non-crystalline SiAlON (38.2 at.% Si, 1.6 at.% Al, 22.9 at.% O and 37.3 at.% N); ML-r2SCAN+rVV10 (remark: a learned potential made the glass); density ρ 2.85 g cm⁻³
GaSnCl₃ in R3̄; ML-r2SCAN+rVV10; electron band mass 1.06 m0
ScB₂ in contact with CdTe(001); ML-r2SCAN with HSE06 band edges (remark: this method failed a lab check); barrier height Φ_Bn 0.38 eV
plumbous oxide in Pmn2₁; ML-DFT-r2SCAN; static ε_r 30.4
P-4m2 InGaAs2(100) [zincblende (110)] on P63/mmc MoTe2(0001), fit 2; ML-r2SCAN+rVV10 with HSE06 band edges; valence band offset ΔE_v (positive if lower in MoTe₂) 0.25 eV
zinc metal in P6₃/mmc, V at infinite dilution; ML-DFT-r2SCAN; solution energy E_sol (elemental solute reference) 0.38 eV
Ba₂SrTe₃ in P3̄m1, point defect Sn_Sr, optimal growth conditions for forming the defect; ML-r2SCAN+rVV10 with HSE06 band edges (remark: further charges may be stable); defect formation enthalpy with the Fermi energy at midgap 0.76 eV
Mg2SnSiP4 in I-4, Se on P's site; ML-r2SCAN with HSE06 band edges (remark: further charges may be stable); trap level E_t − E_v (+/0) 1.80 eV
Sr2TeO5 in Cmcm; ML-DFT-r2SCAN; static ε_r 11.2
LiC(112) (Immm)/Cs₂HgO₂(101) (I4/mmm) stack; ML-r2SCAN+rVV10 with HSE06 band edges; valence band offset ΔE_v (positive if lower in Cs₂HgO₂) -1.51 eV
LaAlₓIn₁₋ₓO₃ (x = 0.25)/BaₓSr₁₋ₓTiO₃ (x = 0.5) heterostructure, strained to SrHfO₃ (001); an ML model of a dielectric-dependent hybrid+SOC (remark: this method failed a lab check); valence band offset ΔE_v (positive if lower in Ba₀.₅Sr₀.₅TiO₃) -0.28 eV
Sc₂MoN₄ in P2₁/c; ML-DFT-r2SCAN; predicted bandgap 1.47 eV
Ca₇Pt₂₄GeTi₄₈ in Cmm2; ML-DFT-HSE06; predicted bandgap 0.00 eV
Ba₂Na(AsO₄)₂ in C2/m, (310) surface, from the bulk band edges; ML-DFT-HSE06; ionization energy 7.61 eV
HfVO₄F in C2/m; ML-DFT-r2SCAN; static ε_r 14.2
CsLi₂Be₃Sb₃ in I4/mmm, point defect Rh_Sb; ML-r2SCAN+rVV10 with HSE06 band edges (remark: further charges may be stable); trap level E_t − E_v (0/-) 0.34 eV